Rough figures, taken from calculations and perturbed at random.

Property: solute segregation energy at the strongest trapping site; system: Ga in Ru at 800 K; approximate r2SCAN value: about -1.0 eV.
Entry for Tl-doped Ta at 750 K: approximate r2SCAN solute segregation energy at the strongest trapping site = about -0.3 eV.
Approximate r2SCAN | Ge-doped Ta at 650 K | solute segregation energy at the strongest trapping site | -1.64 eV
Within approximate r2SCAN, the solute segregation energy at the strongest trapping site for B-doped W at 600 K comes to -4.60 eV.
Modelling Cr-doped Cu at 800 K with approximate r2SCAN, one finds that the solute segregation energy at the strongest trapping site is about -0.28 eV.
Using approximate r2SCAN, we find that the solute segregation energy at the strongest trapping site for Ag in Co at 900 K is -1.2 eV.
For Rh-doped Cu at 750 K, the solute segregation energy at the strongest trapping site expected from approximate r2SCAN is -0.3 eV.
The approximate r2SCAN functional places the solute segregation energy at the strongest trapping site for Ba-doped Ir at 750 K at -3.6 eV.
